Estimates, from a fitted model

# ML-estimated bulk modulus [gigapascals]; ML-estimated modulus of elasticity [GPa]
VN₃ = 73, 125
HgSe₀.₈S₀.₂ = 55, 39.4
CaFeAsCl = 52, 64
RbSrF₃ = 43, 55
Mn₀.₆Cu₀.₄ = 100, 145
NiF = 100, 103
hexagonal CHf₂Mg (P6₃/mmc, No. 194) = 120, 172
Sc₀.₅Zr₀.₃F₃.₇ = 36, 61
AsLaV = 79, 112
FeSi₃P₂O₁₀ = 56, 88
orthorhombic Y₂W₃MoO₁₂ (Pnma, No. 62) = 150, 178
HfTiFePt = 190, 173
ScCr2Si = 120, 185
CaZr₃Ni₂Pd₃F₂₄ = 36, 60
PtH = 210, 138
Na₄PdCl₆ = 21, 25.5
Sm₁.₉₇Bi₀.₀₃Ir₂O₇ = 200, 198
CeFe₂O₂ = 130, 152
tetragonal EuIF (P4/nmm, No. 129) = 34, 43.2
Lu1.75Sc0.25O3 = 160, 199
EuPd₃In₀.₀₀₉₆B₀.₄₇₀₄ = 130, 112
Fe1.4Mg0.6SiO4 = 140, 155
Ga₄Sn₃ = 53, 71
monoclinic K₃ScF₆ (P2₁/c, No. 14) = 35, 44.4